{"compound": "Ba2CaO3", "space_group": "Pnma", "system": "Ca on Ba's site", "method": "ML-r2SCAN with HSE06 band edges", "remark": "further charges may be stable", "(0/-) defect level above the top of the valence band [eV]": 4.08}
{"compound": "Co1 Fe3 Sc2", "space_group": "P63/mmc", "system": "(10-10) slab", "method": "ML-DFT (r2SCAN)", "work function φ [eV]": 3.42}
{"compound": "V2CoPt2", "space_group": "C2/m", "system": "neutral V vacancy, V-rich", "method": "ML-DFT (r2SCAN)", "E_form [eV]": 2.23}
{"compound": "Sb", "space_group": "R-3m", "system": "dilute Cr solute", "method": "ML-r2SCAN+rVV10", "enthalpy of dissolution of the solute from its elemental form [eV]": 1.01}
{"compound": "a-Te-Se-P (19 at.% Se and 8 at.% P, balance Te)", "method": "ML-r2SCAN+rVV10", "remark": "a learned potential made the glass", "tensile modulus [GPa]": 18.3}
{"compound": "amorphous Bi61B39 oxide", "method": "ML-r2SCAN+rVV10", "remark": "a learned potential made the glass", "tensile modulus [GPa]": 47.1}
{"compound": "a-AlMgZrHfON (23.6 at.% Al, 10 at.% Mg, 5.4 at.% Zr, 2.5 at.% Hf, 53.3 at.% O and 5.3 at.% N)", "method": "ML-DFT (r2SCAN)", "remark": "a learned potential made the glass", "static dielectric constant": 11.7}
{"compound": "Ge1 Ho2 O5", "space_group": "C2/c", "method": "ML-DFT (r2SCAN)", "conduction-band effective mass [m_0]": 0.46}
{"compound": "Fe1 Ge2 Zr6", "space_group": "P-62m", "system": "(0001) slab", "method": "ML-DFT (r2SCAN)", "specific surface energy [J m-2]": 1.81}
{"compound": "ZnGeAs2(110) on top of PbSe(100)", "method": "ML-r2SCAN+rVV10 with HSE06 band edges", "band offset VBM(film) − VBM(substrate) [eV]": 0.06}
{"compound": "Al3B", "space_group": "Cmcm", "system": "(131) surface", "method": "ML-DFT (r2SCAN)", "work function φ [eV]": 4.17}
{"compound": "Al2AsS4", "space_group": "P4/nnc", "method": "ML-DFT (r2SCAN)", "shear modulus of elasticity [GPa]": 21.4}